Estimates for ideal, clean interfaces

Formula  Functional  Remark  Work of separation [J/m²]
bcc Nb (110) covered by cubic TaN (100)  estimated r2SCAN+rVV10  -  3.43
cubic Tl2PtCl6(100) with a tetragonal HgI2(001) overlayer  estimated r2SCAN+rVV10  -  0.15
trigonal Ni$_{2}$In$_{3}$ (01$\bar{1}$1) covered by cubic TiC (100)  estimated r2SCAN+rVV10  -  2.37
foordite SnNb$_{2}$O$_{6}$ (001) covered by α-BiTaO$_{4}$ (010)  estimated r2SCAN+rVV10  -  0.61
Fm-3m HoAs(100) on P63/mmc Pt2Si3(10-10)  estimated r2SCAN+rVV10  -  1.54
tetragonal Ti$_{5}$Te$_{4}$ (110) covered by FeB-type ZrGe (010)  estimated r2SCAN+rVV10  -  1.29
rhombohedral Ni$_{3}$S$_{2}$ (01$\bar{1}$2) covered by hexagonal TaSi$_{2}$ (0001)  estimated r2SCAN+rVV10  -  3.56
P-3m1 Ag2F(01-11) on P63/mmc Ti(0001)  estimated r2SCAN+rVV10  -  4
Fm-3m LaMg3(110) on Fd-3m Gd2Ti2O7(110)  estimated r2SCAN+rVV10  this method failed a lab check: work of separation  1.49
Os (0001)/β-gallia-type Ga$_{2}$O$_{3}$ (010) interface  estimated r2SCAN+rVV10  this method failed a lab check: a work of adhesion's change between two substrates  2.17
Fm-3m Ni(111) on Fm-3m Ag(110)  estimated r2SCAN+rVV10  -  2.48
Pt$_{3}$Sn (111)/baddeleyite-type HfO$_{2}$ (001) interface  estimated r2SCAN+rVV10  this method failed a lab check: a work of adhesion's change between two substrates  1.11
CsCl-type PrHg (110) covered by CrB-type TaB (010)  estimated r2SCAN+rVV10  -  3.17
tetragonal Ba$_{2}$PbO$_{4}$ (110) covered by cubic NbC (100)  estimated r2SCAN+rVV10  this method failed a lab check: work of separation  2.3
tetragonal LaOF (001) covered by orthorhombic Na$_{3}$AgO$_{2}$ (110)  estimated r2SCAN+rVV10  -  1.17
tetragonal BaHfN$_{2}$ (001) covered by hexagonal NbN (10$\bar{1}$2)  estimated r2SCAN+rVV10  this method failed a lab check: work of separation  2.27
orthorhombic ZnSiN$_{2}$ (010) covered by tetragonal HfO$_{2}$ (001)  estimated r2SCAN+rVV10  -  3.01
α-Al (111) covered by cubic TbHg (110)  estimated r2SCAN+rVV10  -  1.99
K (110)/NaTaO$_{3}$ (120) interface  estimated r2SCAN+rVV10  this method failed a lab check: a work of adhesion's change between two substrates  0.78
tetragonal CuInS$_{2}$ (101) covered by ilmenite-type CaSnO$_{3}$ (01$\bar{1}$2)  estimated r2SCAN+rVV10  -  0.87
bcc Nb (100) covered by hexagonal Ru (0001)  estimated r2SCAN+rVV10  -  5.05
tetragonal MnO$_{2}$ (110) covered by fcc Pd (111)  estimated r2SCAN+rVV10  this method failed a lab check: work of separation  1.71
Pm-3m TmMg(110) on Pm-3m Ba3SnO(110)  estimated r2SCAN+rVV10  -  0.96
P4/mmm PdHg(110) on P-3m1 Ba3MgNb2O9(01-11)  estimated r2SCAN+rVV10  this method failed a lab check: work of separation  0.71